Machine-learning estimates, not calculations

At the ML-estimated HSE06 level, Sr at a site normally held by Hf in the first coordination shell of substitutional S on the O site in polar orthorhombic HfO2 shows a binding energy (positive if they attract) (between neutral defects) of 3.01 eV.
According to ML-predicted HSE06, the Mo_Cd substitutional defect as a nearest neighbour of Nb at a site normally held by Cd in zinc-blende CdTe (F-43m) has an energy gain upon Mo_Cd(+1) + Nb_Cd(+1) → Mo_Cd–Nb_Cd(+2) of -0.18 eV.
At the estimated HSE06 level, the nearest-neighbour pair of the Ge_W substitutional defect and the Zr_W substitutional defect in bulk 2H-WS2 shows a neutral binding energy of 0.12 eV.
At the ML-HSE06 level, As on Si's site next to Ge on Si's site in diamond cubic Si shows an equilibrium binding energy at the conduction band's bottom of -0.01 eV.
At the ML-estimated HSE06 level, F on O's site next to interstitial C in rock-salt MgO shows a charge-neutral pair binding energy of 2.98 eV.
At the surrogate HSE06 level, a complex of a silver atom occupying a zinc site and substitutional boron on the zinc sublattice in wurtzite ZnO shows a defect-pair binding energy for Ag_Zn(0) + B_Zn(+1) → Ag_Zn–B_Zn(+1) of 0.49 eV.
According to surrogate HSE06, a nearest-neighbor pair of interstitial F and interstitial Cr in SiGe, ordered as zinc blende (the real alloy is random) has a binding energy when E_F lies at the valence band's top of 0.28 eV.
At the ML-estimated HSE06 level, Ag on the Ga sublattice with the Cu-on-Ga substitution as its nearest neighbour in zinc-blende GaAs (F-43m) shows a binding energy with pair and constituents neutral of 0.3 eV.
According to ML-HSE06, the V_Si-Cr_i pair in α-quartz SiO2 has a Fermi-level-dependent binding energy at the conduction band's bottom of 1.87 eV.
At the ML-estimated HSE06 level, substitutional Y on the Hf site and the In_Hf substitutional defect side by side in HfZrO4 (Pc) (an ordered alloy) shows a neutral-state association energy of 0.79 eV.
At the ML-predicted HSE06 level, La on the Mo sublattice next to one O atom in place of a host S atom in 2H-MoS2 (P63/mmc) shows a defect-pair binding energy for La_Mo(-1) + O_S(0) → La_Mo–O_S(-1) of 0.76 eV.
According to ML-estimated HSE06, the Mg_C-Mn_C pair in C (Fd-3m) has a neutral complex dissociation energy of 5.46 eV.
At the ML-predicted HSE06 level, the Li_i-Ni_i complex in β-Ga2O3 shows a binding energy at E_F = mid-gap of -0.63 eV.
At the estimated HSE06 level, Ge in place of one C atom beside a Bi_C substitution in 4H-SiC (P63mc) shows a binding energy of the neutral pair of -0.08 eV.
According to ML-estimated HSE06, the nearest-neighbour configuration of the Cl interstitial and Sr at a site normally held by Ge in α-quartz GeO2 (P3121) has a charge-conserving binding energy for Sr_Ge(+1) + Cl_i(+1) → Sr_Ge–Cl_i(+2) of 1.05 eV.
According to surrogate HSE06, the first-neighbour pair formed by a single Sc atom replacing In and Hf on the Ga sublattice in In0.5Ga0.5As, with In and Ga in alternate (001) planes (the real alloy is mostly random) has a binding energy (positive if they attract) (Hf_Ga(+1) + Sc_In(0) → Hf_Ga–Sc_In(+1)) of 0.02 eV.
According to ML-HSE06, a nearest-neighbor pair of P in place of one O atom and a B_Al substitution in sapphire (Al2O3) has an energy gain upon B_Al(0) + P_O(+3) → B_Al–P_O(+3) of 3.02 eV.
At the ML-HSE06 level, S on N's site next to interstitial Co in wurtzite GaN shows a charge-neutral pair binding energy of -0.55 eV.
At the surrogate HSE06 level, Ti on Sn's site next to interstitial F in rutile SnO2 shows a fixed-charge binding energy (q = +1) of 0.78 eV.
At the ML-estimated HSE06 level, Al on Ga's site next to P on Sb's site in zinc-blende GaSb (F-43m) shows a fixed-charge binding energy (q = 0) of 0.12 eV.
At the ML-predicted HSE06 level, molybdenum substituting for boron next to substitutional silicon on the boron sublattice in zinc-blende BN shows an energy lowering upon pairing, Mo_B(-1) + Si_B(-1) → Mo_B–Si_B(-2) of 1.63 eV.
At the ML-predicted HSE06 level, the nearest-neighbour configuration of the Ca-on-Cu substitution and Hf occupying one Cu site in Cu2O (Pn-3m) shows a binding energy in the neutral charge state of 1.06 eV.
At the ML-HSE06 level, a single In atom replacing Zr as a nearest neighbour of an extra O atom between lattice sites in zircon (ZrSiO4) shows a fixed-charge binding energy (q = 0) of 0.69 eV.
According to estimated HSE06, the Ge_Sr-Zr_Sr pair in tetragonal SrTiO3 (I4/mcm) has a fixed-charge binding energy (q = +2) of 0.26 eV.